This document contains no calculations or measurements, only machine-learned estimates of what each named method would give. Some random noise has been added.

Turning to a defect pair of cadmium incorporated on the magnesium sublattice and hafnium in an interstitial position in Mg1 O1 (Fm-3m), the estimated DFT-HSE06 binding energy (positive if they attract) (between neutral defects) amounts to about 2.25 eV.
With the estimated DFT-HSE06 functional, the E_bind (neutral defects, energy cost of separating the pair) for a defect pair of substitutional zirconium on the silicon site and a cobalt interstitial (Zr_{Si}–Co_{i}) in zinc-blende Si0.5Ge0.5 (F-43m, no. 216, an ordered alloy) works out to 1.5 eV.
For the trap binding energy (last interstitial only, all species neutral, positive if trapped) for the Sb4V complex in Ge with an interstitial O atom attached, the estimated DFT-HSE06 value is 0.7 eV.
For the hafnium–cobalt complex (Hf_Ga–Coᵢ) in ZnGaInO₄ (P2/m, no. 10, chemically ordered alloy), the E_bind (neutral pair from neutral constituents, energy released on pairing) expected from estimated DFT-HSE06 is 0.1 eV.
